The ML-estimated band gap shown by Ba5Au2O8 is 2.2 eV.